ML-r2SCAN+rVV10 gives Pm-3m SrTl(111) on P4/mmm MnPd(001) (remark: this method failed a lab check) a work of separation of 2.32 J/m².

ML-r2SCAN with HSE06 band edges predicts that terbium incorporated on the barium sublattice in norsethite barium magnesium carbonate (R$\bar{3}$c, No. 167) (remark: further charges may be stable; 4f levels left out) has a transition level above valence band (0/-1) of 4.78 eV.